crystal	symmetry	theory	remark	result
monolayer MoSSe (S side down) on Sn(101)	-	ML-r²SCAN+rVV10	-	ideal work of separation (unrelaxed) 0.41 J/m²
Cs2Hg3Te2	C2/m	ML-r²SCAN+rVV10	-	estimated band gap Eg 0.31 eV
non-crystalline Al-Si-Ti-O (cation ratio Al:Si:Ti = 53:29:18)	-	ML-r²SCAN+rVV10	a learned potential made the glass	E_form -3.13 eV per atom
1L Bi2Se3 supported on ZrSiSe	-	ML-r²SCAN+rVV10	-	ideal work of separation (unrelaxed) 0.29 J/m²